Calculated results with some random noise added

Within approximate HSE06, a defect pair of a N atom occupying an O lattice site and a N atom occupying an O lattice site in rhombohedral lanthanum aluminate (remark: the host may rearrange around N_O(+2)) is found to have a binding energy (positive if they attract) (N_O(0) + N_O(+2) → N_O–N_O(+2)) of 2.94 eV.
A defect pair of a Hf atom occupying a Si lattice site and a C atom occupying an O lattice site in alpha-quartz silica (space group P3_221) was studied in approximate HSE06 (remark: C_O–Hf_Si(+4) can rearrange into a lower defect; C_O–Hf_Si(+4) has rearranged away from the named sites; C_O–Hf_Si(+4) may not be converged; the host may rearrange around C_O–Hf_Si(+4)), where its binding energy (positive if they attract) (C_O(+2) + Hf_Si(0) + 2 h⁺ → C_O–Hf_Si(+4)) equals 2.51 eV.
A defect pair of an In atom occupying a Zn lattice site and an Al atom occupying a Zn lattice site in ZnO (zinc oxide) was studied in approximate HSE06, where its binding energy (positive if they attract) (between neutral defects) equals -0.83 eV.
Si on Al's site next to Zr on Al's site in wurtzite AlN (space group P63mc) was studied in approximate HSE06 (remark: the host may rearrange around Si_Al–Zr_Al(-1)), where its binding energy (positive if they attract) (Si_Al(+1) + Zr_Al(-1) + e⁻ → Si_Al–Zr_Al(-1)) equals 1.51 eV.
Within approximate HSE06, a defect pair of a N atom occupying an O lattice site and a La atom occupying a Hf lattice site in monoclinic hafnium oxide (remark: La_Hf–N_O(+1) has rearranged away from the named sites; the host may rearrange around La_Hf–N_O(+1)) is found to have a binding energy (positive if they attract) (La_Hf(-1) + N_O(+2) → La_Hf–N_O(+1)) of 1.54 eV.
Within approximate HSE06, a defect pair of a Ge atom occupying an In lattice site and a Ga atom occupying an In lattice site in c-indium oxide is found to have a binding energy (positive if they attract) (Ga_In(0) + Ge_In(+1) → Ga_In–Ge_In(+1)) of -0.2 eV.
A defect pair of a Cu atom occupying a Ga lattice site and a C atom occupying an As lattice site in GaAs (gallium arsenide) was studied in approximate HSE06, where its binding energy (positive if they attract) (C_As(-1) + Cu_Ga(0) → C_As–Cu_Ga(-1)) equals -0.61 eV.
Within approximate HSE06, Al on La's site next to interstitial O in hexagonal La2O3 (space group P-3m1) is found to have a binding energy (positive if they attract) (Al_La(0) + O_i(0) → Al_La–O_i(0)) of 0.12 eV.
Ga on Si's site next to S on Si's site in diamond cubic Si (space group Fd-3m) was studied in approximate HSE06, where its binding energy (positive if they attract) (Ga_Si(-1) + S_Si(+2) → Ga_Si–S_Si(+1)) equals 1.14 eV.
A defect pair of a Fe atom occupying a Ga lattice site and a Ca atom occupying a Ga lattice site in monoclinic gallium oxide was studied in approximate HSE06, where its binding energy (positive if they attract) (Fermi level at the conduction band's bottom) equals -0.33 eV.
A defect pair of a substitutional Si impurity and a substitutional Bi impurity in Ge (germanium) was studied in approximate HSE06, where its binding energy (positive if they attract) (between neutral defects) equals -0.24 eV.
Within approximate HSE06, Al on Zr's site next to interstitial F in monoclinic ZrO2 (space group P21/c) (remark: Al_Zr–F_i can rearrange into a lower defect; F_i can rearrange into a lower defect) is found to have a binding energy (positive if they attract) (Al_Zr(-1) + F_i(-1) → Al_Zr–F_i(-2)) of 0.45 eV.